Machine-learning estimates, not calculations

Crystal	Theory	Remark	Interfacial work of separation [J m-2]
I4/mmm Ba2ZnN2(001) on P-4m2 AlInAs2(001) [zincblende (100)]	estimated r2SCAN+rVV10	-	1.35
hexagonal niobium diselenide (0001)/hexagonal vanadium diboride (10-12) interface	estimated r2SCAN+rVV10	-	1.81
tetragonal Y2BiO2(103)/cubic niobium nitride (100) interface	estimated r2SCAN+rVV10	-	1.45
beryllium(0001) on ceria(110)	estimated r2SCAN+rVV10	this method failed a lab check: a work of adhesion's change between two substrates	1.24
Pbcn Rh2S3(010) on Fddd InOF(101)	estimated r2SCAN+rVV10	-	0.95
P63/mmc Zr(10-10) on F-43m InAs(110)	estimated r2SCAN+rVV10	this method failed a lab check: work of separation	2.69
cubic erbium arsenide (100)/cubic gold(111) interface	estimated r2SCAN+rVV10	-	1.7
hexagonal praseodymium(0001)/monoclinic Ba2ZnO3(001) interface	estimated r2SCAN+rVV10	this method failed a lab check: work of separation	1.17
tetragonal Mo3B2(201)/cubic trinickel silicide (110) interface	estimated r2SCAN+rVV10	-	5.12
tetragonal indium(001)/rhombohedral cadmium chloride (0001) interface	estimated r2SCAN+rVV10	this method failed a lab check: work of separation	0.22
hexagonal molybdenum phosphide (10-10)/cubic cesium(100) interface	estimated r2SCAN+rVV10	-	1.09
tetragonal Zr3Te(110)/orthorhombic strontium pyrotantalate (010) interface	estimated r2SCAN+rVV10	this method failed a lab check: work of separation	1.55
orthorhombic calcium sulfate (001)/rhombohedral aluminum fluoride (10-14) interface	estimated r2SCAN+rVV10	-	0.89
tetragonal pentamolybdenum trisilicide (110)/tetragonal lithium cyanamide (101) interface	estimated r2SCAN+rVV10	this method failed a lab check: work of separation	1.11
hexagonal Sc5Ge3(10-10)/orthorhombic Pt3Ge2(001) interface	estimated r2SCAN+rVV10	-	3.41
cubic yttrium hexaboride (111)/monoclinic molybdenum dioxide (10-1) interface	estimated r2SCAN+rVV10	-	2.23
tetragonal Ba2OTe(001)/orthorhombic osmium diphosphide (010) interface	estimated r2SCAN+rVV10	-	0.53
cubic YNi2(111)/orthorhombic magnesium tetraboride (100) interface	estimated r2SCAN+rVV10	this method failed a lab check: work of separation	3.2
tetragonal iron platinum (001)/cubic LaRu2(111) interface	estimated r2SCAN+rVV10	-	3.21
tetragonal Mo5Ge3(100)/cubic trinickel silicide (100) interface	estimated r2SCAN+rVV10	-	3.8
P63/mmc Ti(10-10) on Fm-3m PbS(111)	estimated r2SCAN+rVV10	this method failed a lab check: work of separation	2.88
magnesium(0001) on B-terminated aluminum diboride (0001)	estimated r2SCAN+rVV10	this method has passed no lab check, and failed one on pairs that react	2.87
cubic LiTl(111)/hexagonal hafnium(0001) interface	estimated r2SCAN+rVV10	-	2.22
cubic SmRh(110)/tetragonal zinc diphosphide (001) interface	estimated r2SCAN+rVV10	this method failed a lab check: work of separation	1.89